Estimates, from a fitted model

Columns: ML-estimated bandgap [eV]; ML-estimated incompressibility [GPa]
Bi₂Te₂.₉₄Se₀.₀₆: 0.18, 35
Sr₃Sc₂Cu₂Te₀.₀₂S₁.₉₈O₅: 3.10, 100
SrMg₂Bi₂: 0.44, 36
Mg₆IrO₈: 1.62, 150
Ga0.026Ge0.969Te0.001Mo0.004O2: 4.65, 100
AgN₃(H₂O): 3.39, 18
LiP4N6.44O0.56 (C2/c): 5.28, 110
FeCo₁.₃Ni₀.₆O₄: 1.35, 190